These calculated values have been blurred a little, so none is exact.

Going by approximate r2SCAN+rVV10, the energy per unit area to separate the interface into unrelaxed slabs for a PtTe contact to 1L-WS₂ should be 0.18 J m⁻².
Based on approximate r²SCAN, the E(6-/4-) - E_VBM for a boron–lithium defect pair (B_{Be}–Li_{Be}) in bromellite (BeO) (remark: some electrons of B_Be–Li_Be(-4) may be the host's own; B_Be–Li_Be(-4) may not be converged; B_Be–Li_Be(-6) can rearrange into a lower defect; some electrons of B_Be–Li_Be(-6) may be the host's own; B_Be–Li_Be(-6) may not be converged) is estimated at 9.08 eV.
Checked the approximate HSE pair binding energy (isolated defects minus complex) for E_F at the VBM for a zinc–vacancy defect pair (Zn_{In}–V_{In}) in zinc-blende InP (F-43m) (remark: Zn_In–v_In(0) can rearrange into a lower defect; the host may rearrange around Zn_In–v_In(0); Zn_In–v_In can rearrange into a lower defect; v_In(0) can rearrange into a lower defect; the host may rearrange around v_In(0); v_In can rearrange into a lower defect) and got about 2.07 eV.
If approximate PBE0 is used for an aluminum–nitrogen defect pair (Al_{Zr}–N_{O}) in ordered Hf₀.₅Zr₀.₅O₂ (Pc, an ordered alloy), the resulting E(-/+) - E_VBM is 2.63 eV.
Here the pair binding energy (isolated defects minus complex) for neutral defects for Al on Ga's site next to Zn on Ga's site in InGaZnO4 (P2/m, an ordered alloy) is given by approximate HSE as about -0.16 eV.
System: aluminum in tantalum at 800 K; functional: approximate r²SCAN; ΔG_seg at grain boundaries: about -0.56 eV.
For monolayer antimonene on PtTe2, the approximate r2SCAN+rVV10 energy per unit area to separate the interface into unrelaxed slabs is about 0.3 J m⁻².
